Neural-network predictions for real and hypothetical materials:

WN(0001) [P-6m2] on a ZrTe2(0001) [P-3m1] substrate
functional: ML-r2SCAN+rVV10
remark: this method failed a lab check
work per unit area to separate the interface into two free surfaces: 1.63 J/m2

SrAgP(0001) [P63/mmc] on a Ba3P2O8(0001) [R-3m] substrate
functional: ML-r2SCAN+rVV10
remark: this method failed a lab check
work per unit area to separate the interface into two free surfaces: 0.92 J/m2

Fm-3m Pt(100) on Fddd TiGe2(111)
functional: ML-r2SCAN+rVV10
remark: this method failed a lab check
work per unit area to separate the interface into two free surfaces: 4.17 J/m2

CaMoO4(001) [I41/a] on a WO3(001) [P4/nmm] substrate
functional: ML-r2SCAN+rVV10
remark: this method failed a lab check
work per unit area to separate the interface into two free surfaces: 0.52 J/m2

Ca4As2O(001) [I4/mmm] on a ZnGa2O4(100) [Fd-3m] substrate
functional: ML-r2SCAN+rVV10
remark: this method failed a lab check
work per unit area to separate the interface into two free surfaces: 1.93 J/m2

CaCl2(100) [Pnnm] on a V2O5(001) [P21/m] substrate
functional: ML-r2SCAN+rVV10
remark: this method failed a lab check
work per unit area to separate the interface into two free surfaces: 0.25 J/m2

PtSi(011) [Pnma] on a Na2HgO2(001) [I4/mmm] substrate, coincidence cell 2
functional: ML-r2SCAN+rVV10
remark: this method failed a lab check
work per unit area to separate the interface into two free surfaces: 1.73 J/m2

InP(110) [F-43m] on an Ag2MoO4(110) [Fd-3m] substrate
functional: ML-r2SCAN+rVV10
remark: this method failed a lab check
work per unit area to separate the interface into two free surfaces: 1.19 J/m2

TaSi2(10-10) [P6422] on a Bi2Sn2O7(110) [Fd-3m] substrate
functional: ML-r2SCAN+rVV10
remark: this method failed a lab check
work per unit area to separate the interface into two free surfaces: 2.06 J/m2

Ti3B4(001) [Immm] on an Ag2MoO4(110) [Fd-3m] substrate
functional: ML-r2SCAN+rVV10
remark: this method failed a lab check
work per unit area to separate the interface into two free surfaces: 3.40 J/m2

KNbO3(010) [Amm2] on a ScN(11-20) [P63mc] substrate
functional: ML-r2SCAN+rVV10
remark: this method failed a lab check
work per unit area to separate the interface into two free surfaces: 1.30 J/m2

KAs(001) [P212121] on a SiO2(10-10) [P3221] substrate
functional: ML-r2SCAN+rVV10
remark: this method failed a lab check
work per unit area to separate the interface into two free surfaces: 1.23 J/m2

LaScO3(100) [Pnma] on a CaSnO3(100) [Pnma] substrate, coincidence cell 3
functional: ML-r2SCAN+rVV10
remark: this method failed a lab check
work per unit area to separate the interface into two free surfaces: 3.09 J/m2

RbErS2(0001) [R-3m] on a RuGa2(010) [Fddd] substrate
functional: ML-r2SCAN+rVV10
remark: this method failed a lab check
work per unit area to separate the interface into two free surfaces: 0.35 J/m2

HfW2(100) [Fd-3m] on a GaN(10-10) [P63mc] substrate, coincidence cell 2
functional: ML-r2SCAN+rVV10
remark: this method failed a lab check
work per unit area to separate the interface into two free surfaces: 3.79 J/m2

Pm-3m NbRh3(100) on Pn-3m Ag2O(110)
functional: ML-r2SCAN+rVV10
remark: this method failed a lab check
work per unit area to separate the interface into two free surfaces: 3.94 J/m2

BiTi8O7(010) [Cmmm] on a Ca2Si(100) [Pnma] substrate
functional: ML-r2SCAN+rVV10
remark: this method failed a lab check
work per unit area to separate the interface into two free surfaces: 1.16 J/m2

TiO(20-1) [C2/m] on a Ca3SiO(110) [Pnma] substrate, coincidence cell 3
functional: ML-r2SCAN+rVV10
remark: this method failed a lab check
work per unit area to separate the interface into two free surfaces: 1.30 J/m2

BaF2(111) [Fm-3m] on a LaAsTe(100) [Pnma] substrate
functional: ML-r2SCAN+rVV10
remark: this method failed a lab check
work per unit area to separate the interface into two free surfaces: 0.57 J/m2

KNbO3(100) [Amm2] on a BN(110) [F-43m] substrate
functional: ML-r2SCAN+rVV10
remark: this method failed a lab check
work per unit area to separate the interface into two free surfaces: 0.82 J/m2

Nb2O5(100) [C2/c] on a PdCoO2(01-12) [R-3m] substrate
functional: ML-r2SCAN+rVV10
remark: this method failed a lab check
work per unit area to separate the interface into two free surfaces: 1.53 J/m2

Ta(110) [Im-3m] on a MoB2(10-14) [R-3m] substrate
functional: ML-r2SCAN+rVV10
remark: this method failed a lab check
work per unit area to separate the interface into two free surfaces: 4.99 J/m2

Pd4S(001) [P-421c] on a CuGaS2(110) [I-42d] substrate
functional: ML-r2SCAN+rVV10
remark: this method failed a lab check
work per unit area to separate the interface into two free surfaces: 1.93 J/m2

ThOTe(001) [P4/nmm] on a Th3P4(100) [I-43d] substrate
functional: ML-r2SCAN+rVV10
remark: this method failed a lab check
work per unit area to separate the interface into two free surfaces: 0.71 J/m2